Every entry in this file is a machine-learned estimate of what the listed functional would return, not a calculated or measured result. Some random noise has been added.

According to ML-estimated r2SCAN, the best-site segregation energy for a substitutional P atom at the boundary between Si(110) and a film of Ca5Ge3 (remark: an idealized interface) equals -0.98 eV.
For a defect pair in β-Si3N4 with an interstitial vanadium atom next to Hf at an interstitial site, the pair stabilization energy (energy saved by combining two neutral defects into a neutral complex) at the ML-estimated HSE06 level of theory is 1.30 eV.
In the ML-estimated r2SCAN+rVV10 description of Mo(110) in contact with V-ended A15-type V3Si(001) across an interface containing 3.4 atoms/nm² of B (remark: this method has passed no lab check, and failed one on pairs that react), the relaxed work of separation is 4.9 J/m2.
For Al(001) on B-ended aluminium diboride-type AlB2(0001) with H at a dose of 5.4e14 cm^-2 between them (remark: not checked against measurements), the relaxed film-substrate work of separation at the ML-estimated r2SCAN level of theory is 1.50 J/m2.
The segregation energy (minimum dopant energy over interface sites minus its energy within the semiconductor) for a substitutional Ga atom at the interface that Ge(001) forms with HfSn (remark: an idealized interface), according to ML-estimated r2SCAN, is -0.7 eV.
In this work, the relaxed separation work (lower of the values for leaving the impurity on the film or on the substrate) for the In(101)/Hf-ended orthorhombic perovskite-type SrHfO3(101) junction incorporating a sheet density of 8.3e14 S atoms per cm² (remark: this method failed a lab check: a work of adhesion's change between two substrates) at the ML-estimated r2SCAN+rVV10 level is 0.74 J/m².
In the ML-estimated r2SCAN description of the C interstitial sitting between the amorphous Al0.6Hf0.4O1.7 film and the SiGe(001) surface (remark: an idealized interface; a learned potential made the glass), the interfacial segregation energy (energy at the preferred interface site, taking the semiconductor interior as zero) is about -0.9 eV.
As for a film of Cu(001) on B-ended aluminium diboride-type TaB2(0001) with Cl at an areal density of 11.4 nm^-2 at the interface (remark: not checked against measurements), the relaxed interfacial work of separation with ML-estimated r2SCAN comes out at about 0.6 J/m².
For a system consisting of the C-on-Si substitution at the Ni5Ga3/Si(001) interface (remark: an idealized interface), the ML-estimated r2SCAN segregation energy (dopant energy at the best interface site minus that inside the semiconductor) is 0.17 eV.
Within the ML-estimated r2SCAN approximation, the segregation energy (dopant energy at the best interface site minus that inside the semiconductor) for Bi substituting for Si at the interface of Pb on Si(110) (remark: an idealized interface) takes the value -1.50 eV.
Note on a vacant Si site adjacent to Ge occupying one Zr site in ZrSiO4 (I41/amd): neutral-pair binding energy with ML-estimated HSE06 is about 0.9 eV.
For the neutral complex binding energy for anatase TiO2 with a single Ta atom replacing Ti sitting right next to As on the O sublattice, the ML-estimated HSE06 value is 1.2 eV.
ML-estimated HSE06 neutral complex binding energy for the O-on-Te substitution immediately neighbouring one Ta atom in an interstitial position in CdTe: 2.7 eV.
Property: relaxed adhesion energy (work per area to split the interface, minimized over which surface keeps the impurity); system: the Al(001)/B-ended aluminium diboride-type AlB2(0001) boundary decorated with O at an areal density of 6.4 nm^-2 (remark: this method has passed no lab check, and failed one on pairs that react); ML-estimated r2SCAN+rVV10 value: about 1.7 J/m2.
Entry for the CuAu(101)-on-C49-type TiSi2(010) interface carrying Si at a coverage of 0.20 ML (remark: not checked against measurements): ML-estimated r2SCAN interfacial work of separation = 2.1 J/m2.
The best-site segregation energy that ML-estimated r2SCAN assigns to a substitutional Sb atom at the buried interface of Ni3Ge (Cu3Au type)-covered Ge(001) (remark: an idealized interface) is -0.8 eV.
The entry for Bi(0001) bonded to fluorite-type CoSi2(110) with 9.2 atoms of Cl per square nanometre in between (remark: this method has passed no lab check, and failed one on pairs that react) records the ML-estimated r2SCAN+rVV10 relaxed work of adhesion as 0.5 J/m².
